Estimated by a model fitted to DFT

With ML-estimated DFT-HSE06, we obtain for the complex formed by a C-for-Hf substitution and the Cr interstitial (C_{Hf}–Cr_{i}) in ferroelectric orthorhombic HfO2 (remark: shallow levels aren't counted) a (+4/+3) thermodynamic transition level below the conduction band edge of 4.39 eV. Calculations on the complex formed by a B-for-Ga substitution and the C interstitial (B_{Ga}–C_{i}) in beta-Ga2O3 with ML-predicted DFT-HSE06 yield a pair binding energy (positive means attraction) for B_{Ga}⁺¹ + C_{i}⁺² → (B_{Ga}-C_{i})⁺³ of 1.32 eV.